Surrogate-model predictions

| Crystal | Symmetry | Case | Functional | Binding energy (isolated defects minus complex) for (B_Hf-Liᵢ) (q = 0) formed from B_Hf (q = -1) + Liᵢ (q = +1) [eV] |
|---|---|---|---|---|
| monoclinic HfO2 | P21/c | B on Hf's site next to interstitial Li | ML-estimated HSE06 | 1.53 |